ML-r²SCAN+rVV10 gives the LaB$_{6}$ (111)–TiN (001) interface (remark: this method failed a lab check) a work of separation of 1.20 J m-2. ML-r²SCAN+rVV10 predicts that the HfSi$_{2}$ (111)–NiAl (110) interface (remark: this method failed a lab check) has a work of separation of 2.51 J m-2. ML-r²SCAN+rVV10 gives Tl(0001) on CaF2(111) (fluorite structure) (remark: this method failed a lab check) a work of separation of 0.28 J m-2. ML-r²SCAN+rVV10 predicts that Sr(111) on Hf-ended SrHfO3(010) (orthorhombic perovskite structure) (remark: this method failed a lab check) has a work of separation of 1.41 J m-2.